trigonal tin disulfide (0001)/tin selenide (100) (Pnma) interface by ML-r2SCAN+rVV10 (remark: this method failed a lab check) => interfacial work of separation 0.29 J/m^2
Pnma MgB4(101) on P63/mmc MoTe2(0001) by ML-r2SCAN+rVV10 (remark: this method failed a lab check) => interfacial work of separation 0.67 J/m^2
orthorhombic palladium tetrafluoride (100)/palmierite-type Ba3P2O8 (0001) interface by ML-r2SCAN+rVV10 (remark: this method failed a lab check) => interfacial work of separation 0.71 J/m^2
hexagonal aluminum diboride (10-11)/monoclinic arsenic telluride (001) interface by ML-r2SCAN+rVV10 (remark: this method failed a lab check) => interfacial work of separation 0.76 J/m^2
monoclinic CuAl (10-1)/half-Heusler ThNiSn (110) interface, fit 2 by ML-r2SCAN+rVV10 (remark: this method failed a lab check) => interfacial work of separation 2.51 J/m^2
Pm-3m LaCd(100) on Fd-3m Gd2Ti2O7(110) by ML-r2SCAN+rVV10 (remark: this method failed a lab check) => interfacial work of separation 1.77 J/m^2
tetragonal InGaSb2 (112) [zincblende (110)]/tetragonal krypton difluoride (101) interface by ML-r2SCAN+rVV10 (remark: this method failed a lab check) => interfacial work of separation 2.60 J/m^2
orthorhombic Y3Ge5 (011)/orthorhombic silver thiophosphate (100) interface by ML-r2SCAN+rVV10 (remark: this method failed a lab check) => interfacial work of separation 1.12 J/m^2
bcc cesium (110)/orthorhombic lead bromide (101) interface, fit 2 by ML-r2SCAN+rVV10 (remark: this method failed a lab check) => interfacial work of separation 0.67 J/m^2
cubic lanthanum aluminate (100)/trigonal hafnium disulfide (0001) interface by ML-r2SCAN+rVV10 (remark: this method failed a lab check) => interfacial work of separation 0.52 J/m^2
cubic Ca3BiN (100)/perovskite yttrium chromite (110) interface by ML-r2SCAN+rVV10 (remark: this method failed a lab check) => interfacial work of separation 2.02 J/m^2
pyrochlore bismuth ruthenate (100)/cubic lanthanum nitride (100) interface by ML-r2SCAN+rVV10 (remark: this method failed a lab check) => interfacial work of separation 1.69 J/m^2